Machine-learning estimates, not calculations

Calculations on a K_i interstitial beside As in place of one Ga atom in zinc-blende GaAs (F-43m) with ML-HSE06 yield a binding energy for As_Ga(+2) + K_i(+1) → As_Ga–K_i(+3) of -0.63 eV.
With ML-predicted HSE06, we obtain for the nearest-neighbour pair of the Ta_Ga substitutional defect and one Ga atom in place of a host N atom in wurtzite GaN (P63mc) a binding energy (positive if they attract) (between neutral defects) of 3.1 eV.
With estimated HSE06, we obtain for Ge on the Si site paired with P replacing a Si atom in orthorhombic Si2N2O an equilibrium binding energy at mid-gap of 0.12 eV.
Calculations on the Cd_Ga substitutional defect directly beside a single Mo atom replacing Ga in 3C-GaP with ML-estimated HSE06 yield a binding energy (positive if they attract) (between neutral defects) of 1.6 eV.
Calculations on a complex of one N atom in an interstitial position and one B atom in place of a host Zr atom at nearest-neighbour separation in Hf0.5Zr0.5O2 in hafnia's polar orthorhombic form, with Hf and Zr in alternate (001) planes with ML-HSE06 yield a neutral-state association energy of 3.13 eV.
With ML-estimated HSE06, we obtain for substitutional B on the Si sublattice paired with Nb at a C site in 4H-SiC (P63mc) a binding energy (positive if they attract) (B_Si(-1) + Nb_C(+1) → B_Si–Nb_C(0)) of 1.94 eV.
With ML-estimated HSE06, we obtain for a Ge atom occupying a Si site next to a Pd_Si substitution in diamond cubic Si (Fd-3m) a pair binding energy at total charge +2 of 0.04 eV.
Calculations on F on O's site next to S on O's site in sapphire (Al2O3) with ML-HSE06 yield a charge-conserving binding energy for F_O(+1) + S_O(0) → F_O–S_O(+1) of 0.27 eV.